Estimated by a model fitted to DFT

| Compound | Symmetry | Case | Method | Remark | Result |
|---|---|---|---|---|---|
| β-Ga2O3 | - | first-neighbour pair formed by C at an interstitial site and the Be_Ga substitutional defect | estimated HSE06 | - | binding energy (positive if they attract) (Be_Ga(0) + C_i(+2) → Be_Ga–C_i(+2)) 1.53 eV |
| β-Si3N4 | - | vacancy on the N sublattice paired with a vacant N site at nearest-neighbour distance | ML-predicted HSE06 | - | binding energy of the complex formed via v_N(0) + v_N(0) → v_N–v_N(0) 1.67 eV |
| SiGe, ordered as zinc blende (the real alloy is random) | - | B on Si's site next to interstitial Na | estimated HSE06 | - | binding energy (positive if they attract) (B_Si(-1) + Na_i(+1) → B_Si–Na_i(0)) 0.34 eV |
| bixbyite Sc2O3 | - | interstitial Cu atoms, q = +1 | ML-HSE06 | - | migration enthalpy 0.72 eV |
| 4H-SiC | P63mc | interstitial Cu directly beside a single C vacancy | surrogate HSE06 | shallow levels aren't counted | location of ε(+3/+2) above the valence band edge 0.69 eV |
| monoclinic ZrO2 | P21/c | nearest-neighbor pair of an oxygen interstitial and an extra, interstitial potassium atom | ML-estimated HSE06 | - | charge-neutral pair binding energy 2.79 eV |
| A-type La2O3 | - | Be_La-Fe_La pair | estimated HSE06 | shallow levels aren't counted | location of ε(-2/-4) above the valence band edge 4.76 eV |
| cuprite (Cu2O) | - | nearest-neighbor pair of interstitial nitrogen and a manganese atom occupying a copper site | ML-predicted HSE06 | - | binding energy (positive if they attract) (Mn_Cu(+1) + N_i(0) → Mn_Cu–N_i(+1)) 1.33 eV |
| Si-I | - | interstitial F next to interstitial Fe | estimated HSE06 | - | fixed-charge binding energy for F_i(+1) + Fe_i(0) → F_i–Fe_i(+1) 0.45 eV |
| wurtzite AlN | - | nearest-neighbour configuration of Y on the Al sublattice and a single Sb atom replacing Al | estimated HSE06 | - | pair binding energy (Sb_Al(0) + Y_Al(0) → Sb_Al–Y_Al(0)) 0.24 eV |
| rutile SnO2 | - | B_Sn-N_O complex | estimated HSE06 | shallow levels aren't counted | +2/-1 level, VBM-referenced 1.78 eV |
| zinc-blende GaSb | - | complex of a Ti atom occupying a Ga site and interstitial C | ML-predicted HSE06 | - | fixed-charge binding energy for Ti_Ga(+1) + C_i(0) → Ti_Ga–C_i(+1) 0.43 eV |
| hexagonal GaN | - | B_Ga-B_Ga complex | ML-predicted HSE06 | shallow levels aren't counted | (+1/0) level measured from the valence band maximum 0.6 eV |
| HfSiO4 | I41/amd | W_i carrying total charge 0, zircon-type | estimated HSE06 | - | migration energy 1.12 eV |
| HfZrO4 | Pc | nearest-neighbor pair of W substituting for Zr and La substituting for Zr, an ordered alloy | estimated HSE06 | - | binding energy of the pair in charge state -3 0.01 eV |
| α-quartz SiO2 | - | C replacing an O atom paired with a Si vacancy | estimated HSE06 | shallow levels aren't counted | ε(-1/-2) referenced to the valence band edge 5.42 eV |
| monoclinic HfO2 | P21/c | nearest-neighbour configuration of a single Na interstitial and La substituting for Hf | estimated HSE06 | - | energy released by the reaction La_Hf(-1) + Na_i(+1) → La_Hf–Na_i(0) 0.37 eV |
| bulk 2H-MoS2 | - | 1NN complex of a single Si atom replacing Mo with interstitial F | surrogate HSE06 | - | binding energy (positive if they attract) (Si_Mo(-1) + F_i(-1) → Si_Mo–F_i(-2)) -0.11 eV |
| wurtzite BeO | P63mc | Ti_Be-Cu_i pair | surrogate HSE06 | - | binding energy for Ti_Be(0) + Cu_i(+1) → Ti_Be–Cu_i(+1) 1.08 eV |
| diamond-cubic Ge | Fd-3m | carbon on the germanium site paired with a Pd_Ge substitution | surrogate HSE06 | - | binding energy (positive if they attract) (C_Ge(0) + Pd_Ge(0) → C_Ge–Pd_Ge(0)) 0.46 eV |
| tetragonal GeO2 | - | fluorine in place of one oxygen atom beside beryllium at a germanium site | ML-predicted HSE06 | - | neutral complex dissociation energy 4.06 eV |
| Al2O3 | R-3c | migration of interstitial Cr, corundum, charge +1 | ML-predicted r2SCAN | - | kinetic barrier to long-range diffusion 3.01 eV |
| ZnO | P63mc | In migration by the interstitial mechanism, wurtzite, charge +3 | estimated r2SCAN | - | diffusion barrier 1.07 eV |
| alpha-SnO | - | F on O's site next to interstitial Be | estimated HSE06 | - | binding energy (positive if they attract) (F_O(+1) + Be_i(+2) + 2 e⁻ → F_O–Be_i(+1)) -0.27 eV |
| Y3Al5O12 | Ia-3d | Mo atom at an interstitial site in charge state +1, garnet | surrogate HSE06 | - | long-range migration barrier 1.07 eV |
| zinc-blende ZnS | - | extra, interstitial N atom beside Ca on the Zn site | estimated HSE06 | shallow levels aren't counted | thermodynamic 0/-1 level above the valence band 1.43 eV |
| tetragonal SrTiO3 | I4/mcm | Ga_Ti-H_i pair | ML-HSE06 | - | energy lowering upon pairing, Ga_Ti(0) + H_i(+1) → Ga_Ti–H_i(+1) 0.13 eV |
| InGaZnO4 | P2/m | Zn replacing a Ga atom beside Be substituting for Zn, an ordered alloy | surrogate HSE06 | shallow levels aren't counted | location of ε(0/-1) above the valence band edge 0.8 eV |
| cubic diamond (C) | - | Sb on the C sublattice adjacent to interstitial Li | ML-HSE06 | - | pair binding energy for a Fermi level at the conduction band's bottom 3.33 eV |
| Y2O3 | - | vacancy-mediated Cl_O (V_O partner) [+3], bixbyite | ML-estimated HSE06 | - | kinetic barrier to long-range diffusion 1.78 eV |
| zinc-blende GaP | - | Ag-on-Ga substitution immediately neighbouring Se substituting for P | surrogate HSE06 | shallow levels aren't counted | position of the 0/-1 level above the VBM 0.47 eV |
| CaF2 | Fm-3m | Sb atom at an interstitial site [+1], fluorite-type | surrogate HSE06 | - | migration enthalpy 1.15 eV |